Machine-learning estimates, not calculations

- tetragonal CuAu(101)/tetragonal V$_3$S(101): estimated r2SCAN+rVV10 work of separation 2.78 J/m²
- tetragonal Rb$_2$HgO$_2$(001)/orthorhombic FeSe$_2$(101): estimated r2SCAN+rVV10 work of separation 0.26 J/m²
- Ir(111)/Li$_2$O(111) interface: estimated r2SCAN+rVV10 (remark: this method failed a lab check: a work of adhesion's change between two substrates) work of separation 0.83 J/m²
- hexagonal Nb$_3$S$_4$(10$\bar{1}$0)/tetragonal Sr$_4$As$_2$O(001): estimated r2SCAN+rVV10 (remark: this method failed a lab check: work of separation) work of separation 1.67 J/m²
- Pbam Bi2Al4O9(010) on F-43m BP(110): estimated r2SCAN+rVV10 work of separation 0.69 J/m²
- tetragonal Ni$_2$B(101)/cubic Ca$_3$PN(110): estimated r2SCAN+rVV10 (remark: this method failed a lab check: work of separation) work of separation 2.1 J/m²
- rhombohedral Bi$_4$Se$_3$(0001)/tetragonal Ti$_5$Te$_4$(110): estimated r2SCAN+rVV10 work of separation 0.45 J/m²
- tetragonal Ba$_2$ZnN$_2$(110)/tetragonal CuGaSe$_2$(101): estimated r2SCAN+rVV10 work of separation 1.21 J/m²
- P-6m2 GaSe(0001) on R-3m Sb2Te3(0001): estimated r2SCAN+rVV10 work of separation 0.22 J/m²
- tetragonal RuO$_2$(100)/trigonal Si$_3$N$_4$(10$\bar{1}$0): estimated r2SCAN+rVV10 (remark: this method failed a lab check: work of separation) work of separation 4.99 J/m²
- trigonal BaSb$_2$O$_6$(11$\bar{2}$0)/hexagonal MoS$_2$(0001): estimated r2SCAN+rVV10 work of separation 0.31 J/m²
- hexagonal Zr(0001)/hexagonal ZnO(0001)A: estimated r2SCAN+rVV10 (remark: this method failed a lab check: work of separation) work of separation 4.97 J/m²
- La(111)/AlN(10$\bar{1}$0) interface: estimated r2SCAN+rVV10 (remark: this method failed its lab check) work of separation 2.37 J/m²
- La(111)/HfN(001) interface: estimated r2SCAN+rVV10 (remark: this method has passed no lab check, and failed one on pairs that react) work of separation 2.28 J/m²
- cubic Mo$_3$Si(100)/tetragonal W$_5$Si$_3$(100): estimated r2SCAN+rVV10 work of separation 4.05 J/m²
- orthorhombic Nb$_2$C(100)/tetragonal MgGeAs$_2$(001): estimated r2SCAN+rVV10 (remark: this method failed a lab check: work of separation) work of separation 2.5 J/m²
- cubic YAg(111)/rhombohedral NiCl$_2$(0001): estimated r2SCAN+rVV10 (remark: this method failed a lab check: work of separation) work of separation 0.49 J/m²
- trigonal HfTe$_2$(0001)/cubic CsAu(110): estimated r2SCAN+rVV10 (remark: this method failed a lab check: work of separation) work of separation 0.44 J/m²
- Al(111) on BaO-ended BaSnO3(001) (cubic perovskite structure): estimated r2SCAN+rVV10 (remark: this method failed a lab check: a work of adhesion's change between two substrates) work of separation 1.07 J/m²
- hexagonal Cr$_2$AlC(0001)/cubic Mo$_3$Ge(100): estimated r2SCAN+rVV10 work of separation 4.91 J/m²
- tetragonal MnPt(101)/rhombohedral AgInO$_2$(11$\bar{2}$0): estimated r2SCAN+rVV10 (remark: this method failed a lab check: work of separation) work of separation 1.77 J/m²
- orthorhombic Pd$_7$Se$_4$(110)/hexagonal Ta$_4$AlC$_3$(0001): estimated r2SCAN+rVV10 work of separation 3.84 J/m²
- Pb(111) on Li-ended LiAlO2(101) (γ-LiAlO2 structure): estimated r2SCAN+rVV10 (remark: this method failed a lab check: a work of adhesion's change between two substrates) work of separation 0.35 J/m²
- Im-3m Fe(100) on F-43m DyNiSb(110): estimated r2SCAN+rVV10 (remark: this method failed a lab check: work of separation) work of separation 2.71 J/m²
- CuZn(110)/YOF(0001) interface: estimated r2SCAN+rVV10 (remark: this method failed a lab check: a work of adhesion's change between two substrates) work of separation 0.38 J/m²
- trigonal PtSe$_2$(0001)/orthorhombic Ca$_3$VN$_3$(010): estimated r2SCAN+rVV10 (remark: this method failed a lab check: work of separation) work of separation 0.84 J/m²
- cubic VRh$_3$(110)/tetragonal BaMoO$_4$(001): estimated r2SCAN+rVV10 (remark: this method failed a lab check: work of separation) work of separation 1.27 J/m²
- P-43m Cu3VSe4(100) on Pm-3m RbAu(100): estimated r2SCAN+rVV10 work of separation 0.99 J/m²
- R-3 MgPSe3(0001) on R-3m Ba3P2O8(0001): estimated r2SCAN+rVV10 work of separation 0.26 J/m²
- rhombohedral HgIn(10$\bar{1}$4)/cubic Cs$_2$SnCl$_6$(111): estimated r2SCAN+rVV10 (remark: this method failed a lab check: work of separation) work of separation 0.25 J/m²
- tetragonal FeGa$_3$(101)/tetragonal Pr$_2$O$_2$Te(103): estimated r2SCAN+rVV10 work of separation 1.22 J/m²
- cubic BaSnO$_3$(110)/tetragonal AlInAs$_2$(112) [zincblende (110)]: estimated r2SCAN+rVV10 work of separation 1.63 J/m²